Please note that all values here are machine-learned estimates of the indicated method's results, not actual calculations or measurements. Some random noise has been added.

Surrogate HSE06 | a complex of an extra B atom between lattice sites and As at a site normally held by P at nearest-neighbour separation in GaP | binding energy (energy released when two neutral defects form a neutral pair) | about 0.3 eV
For the nearest-neighbour pair of the C_S substitutional defect and an extra H atom between lattice sites in MoS2 (P63/mmc), the neutral binding energy (referenced to the two isolated neutral defects, positive if pairing is favoured) at the surrogate HSE06 level of theory is 3.2 eV.
For the defect binding energy (pair and separate parts all uncharged, positive means bound) of the nearest-neighbour pair of the V_Ti defect and a single N atom replacing O in TiO2 (I41/amd), surrogate HSE06 yields about 1.4 eV.
For a system consisting of one Re atom in place of a host Ti atom next to the H-on-O substitution in TiO2 (P42/mnm), the surrogate HSE06 binding energy (separated minus paired, all defects neutral) is 0.1 eV.
Turning to Ti at an interstitial site directly beside one Hf atom in an interstitial position in MoS2 (P63/mmc), the surrogate HSE06 binding energy (separated minus paired, all defects neutral) amounts to 0.7 eV.
The table lists the surrogate HSE06 binding energy (cost of moving the two defects far apart, all species neutral) for a defect pair in monolayer WS2 with an adsorbed Na atom next to an adsorbed Ti atom as about 1.48 eV.
Note on the Hf-on-In substitution and substitutional Cd on the Zn site on neighbouring sites in crystalline InGaZnO4, with Ga and Zn ordered in rows: binding energy (separated minus paired, all defects neutral) with surrogate HSE06 is about 0.6 eV.
Method: surrogate HSE06; property: binding energy (energy released when two neutral defects form a neutral pair); structure: an interstitial S atom paired with the Be-on-Ga substitution at nearest-neighbour distance in zinc-blende GaAs; value: 1.0 eV.
We report the surrogate HSE06 pairwise binding energy for one Bi atom in place of a host O atom immediately neighbouring B on the Ce sublattice in fluorite CeO2 (remark: all defects neutral) as 4.2 eV.
In this work, the complex binding energy (sum of the two neutral formation energies minus that of the neutral pair) for the nearest-neighbour pair of vanadium occupying one Ga site and one As atom in place of a host Ga atom in Ga2O3 (C2/m) at the surrogate HSE06 level is 0.59 eV.
As for monolayer MoS2 with Te on the S sublattice sitting right next to an extra W atom on the monolayer, the pair binding energy (neutral charge states, negative if unbound) with surrogate HSE06 comes out at about -1.3 eV.
Applied to an extra Ni atom between lattice sites and one Ag atom in an interstitial position on neighbouring sites in CdTe, surrogate HSE06 gives the neutral-pair binding energy as 0.9 eV.
Surrogate HSE06 predicts the pairing energy (isolated neutral defects minus neutral pair, positive if bound) for one H atom in an interstitial position as a nearest neighbour of substitutional Bi on the As site in zinc-blende AlAs to be about 0.8 eV.
Surrogate HSE06 puts the complex binding energy (sum of the two neutral formation energies minus that of the neutral pair) for the nearest-neighbour configuration of substitutional Cr on the Cu site and an extra Cl atom between lattice sites in cuprite Cu2O at 2.1 eV.
For the neutral-state binding energy for MoS2 (P63/mmc) containing a single Br atom replacing S and Si occupying one Mo site as nearest neighbours, the surrogate HSE06 value is about 2.1 eV.
This section concerns the first-neighbour pair formed by Cu at an interstitial site and interstitial Li in bulk 2H-WS2, whose neutral complex binding energy in surrogate HSE06 is 0.4 eV.
The pairing energy (isolated neutral defects minus neutral pair, positive if bound) that surrogate HSE06 assigns to a pair of adjacent defects in Cu2O comprising Au on the Cu sublattice and N substituting for O is 0.7 eV.
With surrogate HSE06, the pair stabilization energy (energy saved by combining two neutral defects into a neutral complex) for a complex of one N atom in place of a host P atom and Bi substituting for P at nearest-neighbour separation in zinc-blende InP is 0.8 eV.
